Machine-learning estimates, not calculations

m-ZrO₂, vacant Zr site adjacent to substitutional Sr on the Zr site by ML-estimated DFT-HSE06 -> binding energy Eb (positive if bound) for Sr_Zr′′ + Va_Zr′′′′ -> (Sr_Zr-Va_Zr)′′′′′′ -0.84 eV
AlN, Na at an interstitial site adjacent to substitutional Mn on the Al site by ML-predicted DFT-HSE06 -> binding energy Eb (positive if bound) for neutral pair from neutral constituents 4.18 eV
ferroelectric orthorhombic HfO₂, vanadium at an interstitial site adjacent to substitutional La on the Hf site by ML-predicted DFT-HSE06 -> binding energy Eb (positive if bound) for La_Hf′ + vanadiumᵢ× -> (La_Hf-vanadiumᵢ)′ 0.41 eV
LaAlO3 in R-3c, Zr migration by the interstitial mechanism, rhombohedral, charge +4 by ML-DFT-HSE06 -> migration barrier 2.73 eV